Machine-learning estimates, not calculations

Crystal, Space group, System, Method, Result
HfO2, "Pca2_1, #29", nitrogen-vacancy pair (N_O–V_Hf), surrogate HSE06, binding energy (positive if they attract) (N_O(+3) + v_Hf(0) → N_O–v_Hf(+3)) 5.73 eV
diamond cubic Si, -, germanium-tungsten pair (Ge_Si–W_Si), ML-predicted HSE06, binding energy (positive if they attract) (Fermi level at the conduction band's bottom) -0.01 eV